{"compound": "Ni (111)/single-layer Sb2Te3 junction", "method": "ML-r2SCAN+rVV10", "ideal work of separation (unrelaxed) [J m-2]": 1.55}
{"compound": "monolayer SnSe on Al(111)", "method": "ML-r2SCAN+rVV10", "ideal work of separation (unrelaxed) [J m-2]": 0.61}
{"compound": "VN (100)/single-layer BiOI junction", "method": "ML-r2SCAN+rVV10", "ideal work of separation (unrelaxed) [J m-2]": 0.39}
{"compound": "NbN (100)/single-layer GeSe junction", "method": "ML-r2SCAN+rVV10", "ideal work of separation (unrelaxed) [J m-2]": 1.57}
{"compound": "ZrSiTe/single-layer SnSe2 junction", "method": "ML-r2SCAN+rVV10", "ideal work of separation (unrelaxed) [J m-2]": 0.26}
{"compound": "ZrN (100)/single-layer MoS2 junction", "method": "ML-r2SCAN+rVV10", "ideal work of separation (unrelaxed) [J m-2]": 1.27}
{"compound": "Ru (10-11)/single-layer phosphorene junction", "method": "ML-r2SCAN+rVV10", "ideal work of separation (unrelaxed) [J m-2]": 4.95}
{"compound": "monolayer PtS2 on NiAl(110)", "method": "ML-r2SCAN+rVV10", "ideal work of separation (unrelaxed) [J m-2]": 1.35}